Within ML-DFT (r2SCAN), the interface between BiZn and a-Al₂O₃ (remark: a learned potential made the glass) is found to have an unrelaxed work of adhesion of 0.37 J/m2.
Within ML-DFT (r2SCAN), the interface between Lu₃Tc and a-SiO₂ (remark: a learned potential made the glass) is found to have an unrelaxed work of adhesion of 2.90 J/m2.